| Compound | Symmetry | Method | Remark | Minimum lattice thermal conductivity [W/(m K)] |
|---|---|---|---|---|
| Li5NbO4 | Pmma | ML-r²SCAN | - | 2.2 |
| HfZrAu2Ge4 | P4mm | ML-r²SCAN | probably metallic, and in good metals electrons carry most of the heat | 0.71 |
| Ga7Fe2Cu2Ni2Ir2 | R-3m | ML-r²SCAN | probably metallic, and in good metals electrons carry most of the heat | 0.9 |
| InAl4As5 | C2221 | ML-r²SCAN | - | 0.79 |
| Hf3Zr2Be3GeN10 | C2 | ML-r²SCAN | - | 1.7 |
| BaIn2Se4 | Cccm | ML-r2SCAN+rVV10 | - | 0.38 |
| Sc3In2P5Se12S8 | P-3 | ML-r2SCAN+rVV10 | - | 0.42 |
| TbTl2BiTe2O12 | C2/c | ML-r²SCAN | - | 1.0 |
| NbAu2 | Pnma | ML-r²SCAN | probably metallic, and in good metals electrons carry most of the heat | 0.67 |
| NiSc2WO6 | C2/c | ML-r2SCAN+U | - | 1.5 |
| Mg3Ti5Ga6Co9 | Cmmm | ML-r²SCAN | probably metallic, and in good metals electrons carry most of the heat | 1.2 |
| Pd5ScSb3 | P6_3/mcm | ML-r²SCAN | probably metallic, and in good metals electrons carry most of the heat | 0.58 |
| Nb15V5Ag16Au4 | Pm | ML-r²SCAN | probably metallic, and in good metals electrons carry most of the heat | 0.72 |
| Ni9BeSb2 | P4/mmm | ML-r²SCAN | probably metallic, and in good metals electrons carry most of the heat | 1.3 |
| Ca4IrGa3 | Pmm2 | ML-r²SCAN | probably metallic, and in good metals electrons carry most of the heat | 0.55 |
| SrMg4O5 | Cmc2_1 | ML-r²SCAN | - | 1.6 |